| Crystal | Symmetry | System | Functional | Mean tensile surface stress (τ$_{11}$ + τ$_{22}$)/2 [N/m] |
|---|---|---|---|---|
| rhombohedral BaSr(SiO$_{3}$)$_{2}$ | R$\bar{3}$ | (01$\bar{1}$2)-oriented surface | ML-r²SCAN | 0.48 |
| orthorhombic BaCo$_{5}$ | Imma | (011)-oriented surface | ML-r²SCAN | 1.40 |
| tetragonal Li$_{4}$IrO$_{5}$ | I4/m | (101)-oriented surface | ML-r²SCAN | -0.31 |
| rhombohedral V$_{7}$Zr | R$\bar{3}$m | (0001)-oriented surface | ML-r²SCAN | 1.38 |
| tetragonal CoAuCr$_{2}$ | P4/mmm | (102)-oriented surface | ML-r²SCAN | 0.97 |
| triclinic IrP$_{3}$O$_{9}$ | P$\bar{1}$ | (01$\bar{1}$)-oriented surface | ML-r²SCAN | 0.27 |
| hexagonal TbDySc$_{10}$ | P6$_{3}$/m | (10$\bar{1}$0)-oriented surface | ML-r²SCAN | 0.68 |
| hexagonal Ca$_{5}$N$_{3}$H | P6$_{3}$/mcm | (10$\bar{1}$1)-oriented surface | ML-r²SCAN | 0.13 |